Rough figures, taken from calculations and perturbed at random.

Q: What is the approximate r²SCAN (VASP, on a learned potential's structure, cutoff ev: 450, mesh ang: 32) segregation energy normalised per defect for a Σ27(115) grain boundary in Cu with O in hole 2 and S for its roomy atom? A: about -0.46 eV.
Note that the approximate HSE06 + SOC valence band offset (InAs0.375P0.625 relative to In0.8125Al0.1875As) for InAs0.375P0.625/In0.8125Al0.1875As on InP(001) is 0.1 eV.
The predicted valence band offset (GaAs relative to Ge0.875Sn0.125) for the GaAs/Ge1−xSnx (x = 0.125) interface, pseudomorphic on GaAs(110), using approximate HSE06 + SOC, is -0.9 eV.
Note on cubic Y2Ti2O7(100) with a cubic PdCu3(100) overlayer (remark: this method failed a lab check: a barrier's change between two metals on one substrate): φBp with approximate r²SCAN+rVV10 with HSE06 band edges is about 2.4 eV.
The approximate HSE06 + SOC data give the valence band offset (Hg0.125Cd0.875Se relative to Zn0.9375Mg0.0625Te) for the HgxCd1−xSe (x = 0.125)/ZnxMg1−xTe (x = 0.9375) interface, pseudomorphic on GaSb(001) as -0.88 eV.
For Be in place of Ge or Si at the interface of Si0.5Ge0.5 on Si(110) (0.6×10¹⁴ per cm²) (remark: the alloy is an ordered stand-in), the dopant segregation energy (interface minus Si bulk) expected from approximate r2SCAN meta-GGA is -0.7 eV.
Note that the approximate HSE06 hybrid DFT metastable acceptor level (0/−1) above Ev for F on O's site next to Zr on Si's site in α-quartz SiO2 (P3221) is 4.77 eV.
Using approximate r²SCAN with HSE06 band edges, we find that the φBn for CrSi on ZnO(0001) (remark: this method failed its lab check) is about -0.3 eV.
According to approximate r2SCAN meta-GGA, the E_seg at the most stable site for tin in ruthenium at 450 K equals -0.84 eV.
As for single-layer α-In2Se3 (octahedral In down) contacted by Au(110), the unrelaxed work of separation W_sep with approximate r²SCAN+rVV10 comes out at 0.59 J/m^2.
The three-dimensional diffusion barrier (upper limit) obtained with approximate r2SCAN meta-GGA for interstitial C diffusion in GeO2 (#136, rutile, charge state +4) is 2.8 eV.
Checked the approximate HSE06 hybrid DFT pair binding energy (neutral defects, positive = bound) for the B_Si–B_Si complex in 4H-SiC (#186) and got 1.01 eV.
With the approximate HSE06 hybrid DFT functional, the pair binding energy (neutral defects, positive = bound) for the V_Sn–H_i complex in α-SnO works out to about 2.43 eV.
The impurity segregation energy from the bulk for the S dopant occupying Si site 3 in plane 2 of an amorphous Ti0.50Si0.50 contact to Si (3 Ti and 3 Si nearest neighbors, sample 11), according to approximate r²SCAN (Ansatz, on VASP's structure, force limit: 0.01), is about -2.43 eV.
The approximate r2SCAN meta-GGA functional places the metastable double acceptor level (−1/−2) above Ev for the Mg_In–V_In complex in InP (remark: Mg_In–v_In can rearrange into a lower defect) at about 0.64 eV.
